Estimated by a model fitted to DFT

Crystal  Functional  Remark  Work of interfacial separation [J/m²]
Fd-3m PrPt2(110) on Fm-3m LuS(100)  ML-predicted r²SCAN+rVV10  -  2.27
RuAl (110)/Mg (10-11) interface  ML-predicted r²SCAN+rVV10  -  2.71
P-6m2 NbN(10-10) on Pa-3 RuS2(100)  ML-predicted r²SCAN+rVV10  this method failed a lab check: work of separation  0.64
W2B (001)/NdPt2 (100) interface  ML-predicted r²SCAN+rVV10  -  4.57
NaCl (110)/LaScO3 (100) interface  ML-predicted r²SCAN+rVV10  -  1
LuIr2 (111)/Al2Ge2O7 (110) interface  ML-predicted r²SCAN+rVV10  this method failed a lab check: work of separation  3.04
Pt5Se4 (001)/InGaSb2 (100) [zincblende (110)] interface  ML-predicted r²SCAN+rVV10  this method failed a lab check: work of separation  1.01
MoN (11-20)/Ba5Ta4O15 (0001) interface  ML-predicted r²SCAN+rVV10  this method failed a lab check: work of separation  1.59